# ML estimates (not calculations)

Formula  Symmetry  System  Functional  Result
Ba32Ag24Pd3Rh  Pnma  -  ML-DFT (r2SCAN)  imaginary part of the interband dielectric function at 3 eV 6.03
ScTiAsO2  Cmcm  -  ML-DFT (r2SCAN)  atomisation energy per atom including spin-orbit effects 6.01 eV atom⁻¹
Mn5MgTe6  C2/m, monoclinic  T/K = 300  ML-DFT (r2SCAN)  lattice thermal conductivity of a polycrystal with 100 nm grains 1.40 W/m·K
neodymium bromide (NdBr3)  Cmcm, orthorhombic  -  ML-r²SCAN+rVV10  single-crystal elastic constant C12 12 GPa
Si0.09375Ge0.90625/In0.0625Al0.9375As0.9375Sb0.0625 on GaAs(110)  -  -  ML-HSE06 + SOC  predicted band gap E_g of In0.0625Al0.9375As0.9375Sb0.0625 1.66 eV
AgCuSc  I4mm, tetragonal  -  ML-DFT (r2SCAN)  Debye temp. 319 K
HgNi3Ge2  P6/mmm, hexagonal  -  ML-DFT (r2SCAN)  total DOS at the Fermi energy 0.468 per eV per atom
Hg2LaCaF9  P-43m, cubic  -  ML-r²SCAN+U shifted to the HSE06 gap  absorption coefficient at 589 nm from direct transitions 0.0 per μm